All values below are estimates from a machine-learned model of what the named method would give, not calculations or measurements. Some random noise has been added.

The ML-hybrid DFT (HSE06) number for the total vacancy-dopant binding energy of the AlBiV cluster in diamond-cubic Ge (Fd-3m) (remark: all defects neutral) is 2.5 eV.
Here the incremental binding energy (separate cluster and interstitial minus the combined complex, all neutral) for the S_i defect attached to a vacant site bordered by two Be in substitutional positions in diamond cubic Si (Fd-3m) is given by ML-hybrid DFT (HSE06) as 6.34 eV.
Based on ML-hybrid DFT (HSE06), the interstitial trapping energy (energy before capture minus energy after, neutral charge states throughout) for the hydrogen interstitial bound to a vacancy with three Mg on neighbouring lattice sites in Si-I is estimated at 2.25 eV.
Our ML-hybrid DFT (HSE06) estimate of the pairing energy (energy cost of separating the pair) for neutral pair from neutral constituents for a pair made of an interstitial O atom and La replacing Si in zinc blende SiGe (ordered alloy) is 1.6 eV.
Result for the vacancy-centred Ga2V cluster in diamond-cubic Ge (Fd-3m) after capturing the C_i defect, ML-hybrid DFT (HSE06) level, incremental binding energy (separate cluster and interstitial minus the combined complex, all neutral): about 5.2 eV.
Within ML-hybrid DFT (HSE06), the binding energy of the complex for neutral defects (positive means attraction) for a complex of Sr at a substitutional site and Ta at an interstitial site in silicon comes to 2.6 eV.
